Compound, Symmetry, Functional, Elastic stiffness constant C11 [GPa]
Ti2MnCrGaW4, P1, ML-r2SCAN, 329
Zr4Cu3Ir, Pmm2, ML-r2SCAN, 174